# Output of a DFT surrogate (not first-principles results)

compound  space group  theory  conduction-band spin splitting [meV]
Ag2HfSe3  P1  ML-r²SCAN + SOC  3.6
Ba9Ca3Si8Ge2O31  I4/mmm  ML-r²SCAN + SOC  0.0